Surrogate-model predictions

At the ML-estimated r2SCAN+rVV10 level, ZrAl₃(001) (I4/mmm) on Ac(100) (Fm3̄m) shows a work of separation of 2.33 J/m².

According to ML-estimated r2SCAN+rVV10, P63/mmc Ru(0001) on Cmcm YSi(010) has a work of separation of 2.98 J/m².

According to ML-estimated r2SCAN+rVV10, Ta₅N₆(101̄0) (P6₃/mcm) on TbMg(100) (Pm3̄m) has a work of separation of 4.38 J/m².

According to ML-estimated r2SCAN+rVV10, CoPt(100) (P4/mmm) on W(110) (Im3̄m) has a work of separation of 5.62 J/m².

At the ML-estimated r2SCAN+rVV10 level, Nb₂B₃(010) (Cmcm) on Ta₂O₅(100) (C2/c) (remark: this method failed a lab check: work of separation) shows a work of separation of 2.36 J/m².

At the ML-estimated r2SCAN+rVV10 level, SiO₂(001) (P4₁2₁2) on MnF₂(100) (P4₂/mnm) shows a work of separation of 1.61 J/m².

At the ML-estimated r2SCAN+rVV10 level, ThRh₃(111) (Pm3̄m) on BaSnO₃(100) (Pm3̄m) (remark: this method failed a lab check: work of separation) shows a work of separation of 2.3 J/m².

According to ML-estimated r2SCAN+rVV10, ThNi₂(101̄1) (P6/mmm) on TiNb₃O₆(101̄1) (R3̄) (remark: this method failed a lab check: work of separation) has a work of separation of 1.71 J/m².

According to ML-estimated r2SCAN+rVV10, Fm-3m Pt(111) on Pm-3m TbHg(100) has a work of separation of 4.85 J/m².

According to ML-estimated r2SCAN+rVV10, Fd-3m LuRh2(100) on Pm-3m ZrIr3(100) has a work of separation of 4.39 J/m².

According to ML-estimated r2SCAN+rVV10, Na(110) (Im3̄m) on Nb₃B₂(111) (P4/mbm) has a work of separation of 1.57 J/m².

At the ML-estimated r2SCAN+rVV10 level, Fm-3m Co2MnGe(111) on I4/mmm Ba3In2O6(001) (remark: this method failed a lab check: work of separation) shows a work of separation of 1.5 J/m².